Properties predicted by machine learning for known or invented materials (not calculations).

Task: estimate the ML model of a learned potential result for amorphous Al63Si20La17 oxide.
Answer: mass density ρm 3.50 g/cm^3

Q: What does ML-hybrid DFT (HSE06) give for colquiriite CaLiAlF6?
A: The ε∞ is 1.94.